{"compound": "K2HfGeO5", "space_group": "Cmc21", "system": "K vacancy", "method": "an ML model of the study of a defect (r2SCAN+rVV10, against HSE06's band edges, with one trapped carrier's self-interaction removed)", "remark": "further charges may be stable", "E_f(defect) at E_F = (E_V + E_C)/2 for the most favorable chemical potentials [eV]": 0.26}
{"compound": "SrAl2Sb2O7", "space_group": "R32", "system": "O-site F (FO), in the growth that favours it most", "method": "ML-r2SCAN with HSE06 band edges", "remark": "further charges may be stable", "midgap formation energy [eV]": 1.16}
{"compound": "Al2GeSe", "space_group": "I-42d", "system": "missing Al atom (VAl), in the growth that favours it most", "method": "ML-r2SCAN+rVV10 with HSE06 band edges", "remark": "further charges may be stable", "midgap formation energy [eV]": 2.20}
{"compound": "TiIrSb", "space_group": "F-43m", "system": "Sb-site Mg (MgSb), in the growth that favours it most", "method": "ML-r2SCAN with HSE06 band edges", "remark": "further charges may be stable", "midgap formation energy [eV]": 1.33}
{"compound": "β-strontium imide", "system": "N-site C (CN), in the growth that favours it most", "method": "ML-r2SCAN with HSE06 band edges", "remark": "further charges may be stable", "midgap formation energy [eV]": 2.59}
{"compound": "Ba2AlGeN", "space_group": "P21/m", "system": "N-on-Ge antisite (NGe), in the growth that favours it most", "method": "ML-r2SCAN+rVV10 with HSE06 band edges", "remark": "further charges may be stable", "midgap formation energy [eV]": 1.92}
{"compound": "WO(P2O7)", "space_group": "C2/m", "system": "H at an interstitial site (H_i), in the growth that favours it most", "method": "ML-r2SCAN+rVV10 with HSE06 band edges", "remark": "further charges may be stable", "midgap formation energy [eV]": -0.56}
{"compound": "CuCrZrSe4", "space_group": "P4122", "system": "Zr vacancy, in the growth that favours it most", "method": "ML-r2SCAN with HSE06 band edges", "remark": "further charges may be stable", "midgap formation energy [eV]": 2.12}
{"compound": "antimony triselenide (Sb2Se3)", "space_group": "Pnma", "system": "Sb-site Co (CoSb), in the growth that favours it most", "method": "ML-r2SCAN+rVV10 with HSE06 band edges", "remark": "further charges may be stable", "midgap formation energy [eV]": 0.95}
{"compound": "germanium(IV) sulfide (GeS2)", "space_group": "P21/c", "system": "Ge-site B (BGe)", "method": "an ML model of the study of a defect (r2SCAN+rVV10, against HSE06's band edges, with one trapped carrier's self-interaction removed)", "remark": "further charges may be stable", "E_f(defect) at E_F = (E_V + E_C)/2 for the most favorable chemical potentials [eV]": 0.68}
{"compound": "BiAlO3", "space_group": "R3c", "system": "Na at an interstitial site (Na_i)", "method": "an ML model of the study of a defect (r2SCAN, against HSE06's band edges, with one trapped carrier's self-interaction removed)", "remark": "further charges may be stable", "E_f(defect) at E_F = (E_V + E_C)/2 for the most favorable chemical potentials [eV]": 3.71}
{"compound": "NaNbO3", "space_group": "R-3", "system": "interstitial O", "method": "an ML model of the study of a defect (r2SCAN, against HSE06's band edges)", "remark": "further charges may be stable", "E_f(defect) at E_F = (E_V + E_C)/2 for the most favorable chemical potentials [eV]": 2.20}
{"compound": "Sr3P4", "space_group": "Fdd2", "system": "Pd on P's site, in the growth that favours it most", "method": "ML-r2SCAN+rVV10 with HSE06 band edges", "remark": "further charges may be stable", "midgap formation energy [eV]": 1.43}
{"compound": "Na3Nd2InSe6", "space_group": "P-1", "system": "Sn on In's site, in the growth that favours it most", "method": "ML-r2SCAN+rVV10 with HSE06 band edges", "remark": "further charges may be stable", "midgap formation energy [eV]": 0.19}
{"compound": "LiCd2GaS4", "space_group": "Pmn21", "system": "Cd-site Na (NaCd)", "method": "an ML model of the study of a defect (r2SCAN+rVV10, against HSE06's band edges, with one trapped carrier's self-interaction removed)", "remark": "further charges may be stable", "E_f(defect) at E_F = (E_V + E_C)/2 for the most favorable chemical potentials [eV]": 0.50}
{"compound": "Sr3MgHfN4", "space_group": "Pnna", "system": "N interstitial (N_i), in the growth that favours it most", "method": "ML-r2SCAN+rVV10 with HSE06 band edges", "remark": "further charges may be stable", "midgap formation energy [eV]": 1.90}